Estimated by a model fitted to DFT

With ML-estimated HSE06, we obtain for the 1NN complex of the Hf-on-Sc substitution with the O vacancy in bixbyite Sc2O3 (remark: shallow levels aren't counted) a ε(0/-1) above the valence band maximum of 5.17 eV.
With ML-HSE06, we obtain for the nearest-neighbour pair of a single B atom replacing Si and Sn at a site normally held by Si in Si2N2O in Cmc21 (remark: shallow levels aren't counted) a +1/0 ionization level above the VBM of 0.29 eV.
With ML-HSE06, we obtain for the Al_Mg-Nb_Mg complex in rock-salt MgO (remark: shallow levels aren't counted) an energy of the 0/-1 transition above the valence band top of 6.47 eV.
Calculations on the nearest-neighbour configuration of the As_In substitutional defect and Zn occupying one In site in zinc-blende InP in F-43m with ML-HSE06 (remark: shallow levels aren't counted) yield a 0/-1 level relative to the VBM of 1.18 eV.
Calculations on the Re_Si-Sc_Si complex in low quartz (SiO2) with surrogate HSE06 (remark: shallow levels aren't counted) yield a +1/0 level relative to the VBM of 2.61 eV.
With surrogate HSE06, we obtain for In substituting for Hf adjacent to Ag substituting for Hf in monoclinic HfO2 in P21/c (remark: shallow levels aren't counted) a E(0/-1) − E_VBM of 0.85 eV.
With ML-predicted HSE06, we obtain for Ga on O's site next to Te on O's site in wurtzite ZnO (remark: shallow levels aren't counted) a transition level above valence band (+3/+1) of 0.98 eV.
Calculations on a complex of As on the N site and a Cr atom at an interstitial site in wurtzite GaN with surrogate HSE06 (remark: shallow levels aren't counted) yield a (+3/+2) level measured from the valence band maximum of 0.67 eV.
With estimated HSE06, we obtain for a nearest-neighbor pair of a Zn atom occupying a Ga site and Ge on the Ga site in beta-Ga2O3 in C2/m (remark: shallow levels aren't counted) a transition level above valence band (+1/0) of 0.61 eV.
Calculations on one Si atom in place of a host Hf atom next to Na on the Hf sublattice in HfZrO4 in Pc (an ordered alloy) with ML-estimated HSE06 (remark: shallow levels aren't counted) yield a (-3/-5) level measured from the valence band maximum of 5.55 eV.
With ML-predicted HSE06, we obtain for the Mo-on-W substitution immediately neighbouring B on the W sublattice in bulk 2H-WSe2 (remark: shallow levels aren't counted) a ε(0/-1) referenced to the valence band edge of 0.24 eV.
With ML-HSE06, we obtain for one Mn atom in place of a host Al atom as a nearest neighbour of Zr on the Al sublattice in wurtzite AlN (remark: shallow levels aren't counted) a E(0/-1) − E_VBM of 4.87 eV.
Calculations on In substituting for C and the Be-on-C substitution on neighbouring sites in 3C-SiC in F-43m with ML-predicted HSE06 (remark: shallow levels aren't counted) yield a +1/0 ionization level above the VBM of 1.11 eV.
Calculations on a nearest-neighbor pair of substitutional Si on the O sublattice and Be in place of one Al atom in α-Al2O3 with ML-HSE06 (remark: shallow levels aren't counted) yield a transition level above valence band (+1/-1) of 3.88 eV.
With ML-predicted HSE06, we obtain for a single W atom replacing In immediately neighbouring W occupying one Ga site in In0.5Ga0.5As, with In and Ga in alternate (001) planes (the real alloy is mostly random) (remark: shallow levels aren't counted) a position of the +2/+1 level above the VBM of 0.61 eV.
Calculations on the nearest-neighbour configuration of Cd substituting for Sn and a single Y atom replacing Sn in litharge-type SnO with ML-predicted HSE06 (remark: shallow levels aren't counted) yield a +1/-1 charge-state transition energy above the VBM of 0.2 eV.
With estimated HSE06, we obtain for Mo at a site normally held by Ga and Cd at a site normally held by Ga on neighbouring sites in zinc-blende GaSb (remark: shallow levels aren't counted) a ε(0/-1) referenced to the valence band edge of 0.56 eV.
With estimated HSE06, we obtain for one C atom in place of a host Ti atom next to the V_O defect in rutile (TiO2) (remark: shallow levels aren't counted) a transition level above valence band (+2/0) of 3.07 eV.
Calculations on scandium in place of one molybdenum atom next to an extra, interstitial oxygen atom in 2H-MoS2 with estimated HSE06 (remark: shallow levels aren't counted) yield a position of the 0/-1 level above the VBM of 0.09 eV.
With ML-estimated HSE06, we obtain for the Se_Si-Fe_i complex in silicon (remark: shallow levels aren't counted) a ε(+1/0) referenced to the valence band edge of 0.76 eV.
With ML-HSE06, we obtain for the nearest-neighbour pair of H at an interstitial site and Zr on the Zn sublattice in ZnTe in F-43m (remark: shallow levels aren't counted) a +1/-1 thermodynamic level (from VBM) of 1.72 eV.
Calculations on a nearest-neighbor pair of Sn on the Si site and Sb at a Hf site in hafnon, HfSiO4 with surrogate HSE06 (remark: shallow levels aren't counted) yield a (+1/-1) level measured from the valence band maximum of 4.22 eV.
With estimated HSE06, we obtain for Y substituting for Si and a single O interstitial on neighbouring sites in beta-Si3N4 in P63/m (remark: shallow levels aren't counted) a position of the 0/-1 level above the VBM of 1.04 eV.
With ML-HSE06, we obtain for a complex of a C atom occupying an O site and Li in place of one Zr atom in monoclinic ZrO2 in P21/c (remark: shallow levels aren't counted) a +1/0 level relative to the VBM of 3.63 eV.